Predictions of a model fitted to DFT

YCuO2 (P63/mmc), interstitial H by ML-DD-RSH-CAM (remark: further charges may be stable) -> transition level above valence band (0/-1) 2.98 eV
Ti7Ni6 (R-3m) by ML-r2SCAN -> bulk modulus 164 GPa
a-SiO2/(P,In)Ox/a-HfO2 (P:In = 75:25 in the interlayer) by ML-r2SCAN (remark: a learned potential made the glass; this method failed a lab check; the HfO2 is largely crystalline) -> threshold shift -0.386 V
Sb3AsS4Cl4 (P1) by ML-r²SCAN+rVV10 -> estimated band gap 2.02 eV
Zr3Ir3C5 (Cm) by ML-r2SCAN -> estimated band gap 0.00 eV
amorphous HfO2-ZnO-Ga2O3-Lu2O3 (16.3 mol% ZnO, 6 mol% Ga2O3 and 2.7 mol% Lu2O3, balance HfO2) by ML-r²SCAN+rVV10 (remark: a learned potential made the glass) -> Young's modulus 137 GPa
Y11In6Ge4 (I4/mmm) by ML-r2SCAN -> bulk modulus 68 GPa
InGaAs (In fraction 0.75)/In0.0625Ga0.9375As0.3125Sb0.6875 interface grown on In0.25Ga0.75As(001) by ML-HSE06+SOC (remark: this method failed a lab check) -> electron barrier from the first layer into the second 0.73 eV